Learned estimates of DFT results (not simulated directly).

## NiCdAs4S8 [F-43m, No. 216]
ML-DFT-r2SCAN results
distance to the next valence band of its spin: 0.03 eV

## Ni3Co2Ge3O12 [P2/m, No. 10]
ML-r2SCAN+U results
distance to the next valence band of its spin: 0.01 eV

## TmCoTcO6 [P312, No. 149]
ML-r2SCAN+U results
distance to the next valence band of its spin: 0.15 eV

## Li2Be3FeCl2O8 [Fdd2, No. 43]
ML-DFT-r2SCAN results
distance to the next valence band of its spin: 0.01 eV

## Ho8Sb3RuO24 [P2_1/c, No. 14]
ML-DFT-r2SCAN results
distance to the next valence band of its spin: 0.01 eV

## PdCrZrO6 [P4_2nm, No. 102]
ML-DFT-r2SCAN results
distance to the next valence band of its spin: 0.00 eV

## Ti7V9Si7P9O48 [P-1, No. 2]
ML-r2SCAN+U results
distance to the next valence band of its spin: 0.01 eV

## Na2NpO2Cl4 [C2/m, No. 12]
ML-r2SCAN+rVV10 results
distance to the next valence band of its spin: 0.68 eV

## Na3V(PTe4)2 [P-3m1]
ML-r2SCAN+U results
distance to the next valence band of its spin: 0.04 eV

## Rb4MgMo3O12 [P-1, No. 2]
ML-r2SCAN+U results
distance to the next valence band of its spin: 0.00 eV

## LaCeHf2O8 [I-4, No. 82]
ML-r2SCAN+U results
distance to the next valence band of its spin: 0.17 eV

## K2Rb3Np4In3Te12 [Pccm, No. 49]
ML-r2SCAN+rVV10 results
distance to the next valence band of its spin: 0.01 eV

## Ru2P4O13 [C2221]
ML-r2SCAN+U results
distance to the next valence band of its spin: 0.00 eV

## CoMnVO6 [C2/c, No. 15]
ML-r2SCAN+U results
distance to the next valence band of its spin: 0.01 eV

## FeCdPt2O6 [Cmmm, No. 65]
ML-r2SCAN+U results
distance to the next valence band of its spin: 0.72 eV

## BeFeAlO4 [Imma, No. 74]
ML-r2SCAN+U results
distance to the next valence band of its spin: 0.02 eV